{"formula": "In0.125Al0.875As0.6875P0.3125/GaAs0.3125Sb0.6875 on InP(110)", "xc": "ML-HSE06 + SOC", "remark": "this method failed a lab check", "band offset CBM(GaAs0.3125Sb0.6875) − CBM(In0.125Al0.875As0.6875P0.3125) [eV]": 0.01}
{"formula": "NiPtAl", "sg": "I4mm", "case": "(110) face", "xc": "ML-DFT (r2SCAN)", "electron work function [eV]": 4.92}
{"formula": "amorphous Ga73B21Ta6", "xc": "ML-DFT (r2SCAN)", "remark": "a learned potential made the glass", "ρ [g/cm^3]": 6.68}
{"formula": "glassy Fe–Ni–Y (56 at.% Fe, 36 at.% Ni and 8 at.% Y)", "xc": "ML-DFT (r2SCAN)", "remark": "a learned potential made the glass; the modulus is about 15% above a fully relaxed glass's", "Young's modulus (Y) [GPa]": 119}
{"formula": "Ag–Ge–P–Te glass (18 at.% Ag, 53 at.% Ge, 10 at.% P and 19 at.% Te)", "xc": "ML-DFT (r2SCAN)", "remark": "a learned potential made the glass", "DC dielectric constant": 29.4}
{"formula": "AlRu2P2", "sg": "I4/mmm", "xc": "ML-DFT (r2SCAN)", "electrical resistivity at 300 K [μΩ cm]": 24.4}
{"formula": "MnCl2F12 bilayer", "xc": "ML-r2SCAN+rVV10", "remark": "this method failed a lab check", "work of adhesion (Wad) [J/m^2]": 0.227}
{"formula": "ordered Na1.5Li1.5SbSe4", "sg": "I-4m2", "xc": "ML-r2SCAN, averaged at 300 K, over all directions", "average hole effective mass [m_e]": 1.53}
{"formula": "Hf2Ge", "sg": "I4_1/amd", "xc": "ML-r2SCAN+rVV10, quasi-harmonic to first order", "αV/3 at 300 K (r2SCAN) [×10⁻⁶ K⁻¹]": 7.3}
{"formula": "amorphous SiO2–HfO2 dielectric stack incorporating a layer of Rb–Zr–O with cation fractions of 75% Rb and 25% Zr", "xc": "ML-DFT (r2SCAN)", "remark": "a learned potential made the glass; this method failed a lab check; the HfO2 is largely crystalline", "threshold-voltage change (ΔVTH) [V]": -1.631}
{"formula": "Pb (001)–SrHfO3 (001) interface", "xc": "ML-r2SCAN+rVV10", "remark": "this method failed a lab check", "separation work [J/m^2]": 0.55}
{"formula": "C2/m NbAs2(20-1) on Pm-3m K3AuO(100)", "xc": "ML-r2SCAN+rVV10 with HSE06 band edges", "remark": "this method failed a lab check", "Ec − EF at the interface [eV]": 0.46}
{"formula": "lutetium lanthanum oxide glass (La/(Lu+La) = 0.29)", "xc": "ML-r2SCAN+rVV10", "remark": "a learned potential made the glass", "Young's modulus (Y) [GPa]": 102}
{"formula": "Ba2InTaO6", "sg": "Fm-3m", "xc": "ML-DFT (r2SCAN)", "r2SCAN electronic dielectric constant": 4.31}
{"formula": "ordered Mg0.2Cd0.8Te", "sg": "R3m", "case": "Cr_{Mg}", "xc": "ML-hybrid DFT (HSE06)", "remark": "further charges may be stable", "(+/0) defect level above the top of the valence band [eV]": 0.07}
{"formula": "HfRh6Si6", "sg": "P6/mmm", "case": "(0001) face", "xc": "ML-DFT (r2SCAN)", "r²SCAN adsorption energy of Cl [eV]": -1.33}
{"formula": "FeNi4PdS12", "sg": "P-3m1", "xc": "ML-hybrid DFT (HSE06)", "predicted bandgap [eV]": 0.00}
{"formula": "In–Te–Se glass (6 at.% In, 82 at.% Te and 12 at.% Se)", "xc": "ML-r2SCAN with HSE06's shift", "remark": "a learned potential made the glass; this method failed a lab check", "predicted Tauc optical gap [eV]": 0.55}
{"formula": "Ta2Ni (211) on top of MgGeN2 (100)", "xc": "ML-r2SCAN+rVV10 with HSE06 band edges", "remark": "this method failed a lab check", "Ec − EF at the interface [eV]": 1.50}
{"formula": "Ta3MoWO11", "sg": "P-1", "xc": "ML-hybrid DFT (HSE06)", "predicted bandgap [eV]": 0.82}
{"formula": "Ni3SnP", "sg": "P-6m2", "case": "(11-20) surface", "xc": "an ML model of the study of adsorption in HSE06 (starting from r2SCAN's structures)", "energy of adsorption of NH3 from the Heyd–Scuseria–Ernzerhof (HSE06) functional [eV]": -0.90}
{"formula": "β-Al1.5In0.25Ga0.25O3/β-Al0.5In0.25Ga1.25O3, coherently strained to (010)-oriented β-Al1.25Ga0.75O3", "xc": "an ML model of a dielectric-dependent hybrid + SOC", "remark": "this method failed a lab check", "band offset CBM(β-Al0.5In0.25Ga1.25O3) − CBM(β-Al1.5In0.25Ga0.25O3) [eV]": -0.78}
{"formula": "glassy Co–Fe–B (47 at.% Co, 26 at.% Fe and 27 at.% B)", "xc": "ML-DFT (r2SCAN)", "remark": "a learned potential made the glass", "formation energy [eV per atom]": -0.02}
{"formula": "Zn3AsCl3", "sg": "Pnma", "xc": "ML-r2SCAN+rVV10", "incompressibility [GPa]": 25.0}